Formula; Symmetry; Method; Remark; Result
Na6MgBr6Cl2; Fm-3m; ML-HSE06; -; estimated bandgap 5.62 eV
HfSe; I41md; ML-r2SCAN; -; estimated bandgap 0.00 eV
RbBaPdH3; P63/mmc; ML-r2SCAN; -; elastic shear modulus 10.6 GPa
Sc2ZnS4; Pnma; ML-r2SCAN; -; optical dielectric constant 6.66
amorphous 50.3HfO2–35.4BaO–9.1Sc2O3–5.1Ta2O5 (mol%); -; ML-r2SCAN with HSE06's shift; "a learned potential made the glass; this method failed a lab check"; estimated optical gap E_opt from Tauc extrapolation 5.30 eV
Zn(0001)/ZrNCl monolayer; -; ML-r2SCAN+rVV10; -; unrelaxed separation energy per unit area 0.31 J/m²
TiCoSb(100)/CuCrO2(1-102) heterostructure; -; ML-r2SCAN+rVV10 with HSE06 band edges; -; valence band step from CuCrO2 to TiCoSb 0.91 eV
BeFe2O6; P42/mnm; ML-HSE06; -; electron effective mass m* 1.02 m0